Estimated by a model fitted to DFT

According to surrogate HSE06, the fluorine interstitial paired with a gallium interstitial in β-Ga2O3 in C2/m has a binding energy (positive if they attract) (between neutral defects) of 3.68 eV.
According to surrogate HSE06, antimony at the aluminum position paired with tungsten at the aluminum position in zinc blende AlAs in F-43m has a binding energy (positive if they attract) (Sb_Al(+2) + W_Al(+1) → Sb_Al–W_Al(+3)) of -0.44 eV.
At the estimated HSE06 level, barium at the hafnium position paired with phosphorus at the oxygen position in monoclinic HfO2 shows a binding energy (positive if they attract) (Fermi level at the host's own trapped hole's level) of 1.23 eV.
According to surrogate HSE06, sodium at the gallium position paired with a zinc vacancy in InGaZnO4 in P2/m (long-range-ordered alloy) has a binding energy (positive if they attract) (Na_Ga(-1) + v_Zn(+1) → Na_Ga–v_Zn(0)) of 1.75 eV.
At the ML-predicted HSE06 level, arsenic at the nitrogen position paired with calcium at the aluminum position in w-AlN shows a binding energy (positive if they attract) (As_N(+2) + Ca_Al(0) → As_N–Ca_Al(+2)) of 1.99 eV.
According to surrogate HSE06, Sr on Si's site next to interstitial H in beta-Si3N4 in P63/m has a binding energy (positive if they attract) (between neutral defects) of 4.33 eV.
At the surrogate HSE06 level, arsenic at the gallium position paired with a gallium vacancy in wurtzite GaN in P63mc shows a binding energy (positive if they attract) (As_Ga(+2) + v_Ga(0) → As_Ga–v_Ga(+2)) of 0.75 eV.
At the ML-estimated HSE06 level, B on Si's site next to Li on Si's site in 4H-SiC in P63mc shows a binding energy (positive if they attract) (B_Si(0) + Li_Si(+1) → B_Si–Li_Si(+1)) of 0.98 eV.
According to estimated HSE06, aluminum at the hafnium position paired with an oxygen vacancy in zircon-type HfSiO4 has a binding energy (positive if they attract) (Fermi level at mid-gap) of 1.04 eV.
At the ML-predicted HSE06 level, a substitutional potassium impurity paired with the nickel interstitial in diamond-cubic Ge shows a binding energy (positive if they attract) (Fermi level at the valence band's top) of 0.8 eV.
According to ML-HSE06, aluminum at the tungsten position paired with chlorine at the selenium position in 2H-WSe2 has a binding energy (positive if they attract) (Al_W(-1) + Cl_Se(+1) → Al_W–Cl_Se(0)) of 1.09 eV.
At the ML-HSE06 level, beryllium at the silicon position paired with a germanium vacancy in zinc blende SiGe (long-range-ordered alloy) shows a binding energy (positive if they attract) (between neutral defects) of 1.14 eV.
According to ML-estimated HSE06, carbon at the nitrogen position paired with the vanadium interstitial in zinc blende BN has a binding energy (positive if they attract) (C_N(-1) + vanadium_i(0) → C_N–vanadium_i(-1)) of 0.62 eV.
At the ML-HSE06 level, the lithium interstitial paired with the lithium interstitial in alpha-quartz SiO2 shows a binding energy (positive if they attract) (Li_i(-1) + Li_i(+1) → Li_i–Li_i(0)) of 2.42 eV.
At the surrogate HSE06 level, arsenic at the sulfur position paired with chlorine at the sulfur position in zinc blende ZnS in F-43m shows a binding energy (positive if they attract) (between neutral defects) of 2.92 eV.
According to ML-estimated HSE06, Hf on Ga's site next to Si on Ga's site in zinc-blende GaAs in F-43m has a binding energy (positive if they attract) (Fermi level at the valence band's top) of -0.27 eV.